## GaAu4Sr2Sb3 (#115)
ML-DFT (r2SCAN) results
RMS Fermi velocity: 6.9 ×10⁵ m/s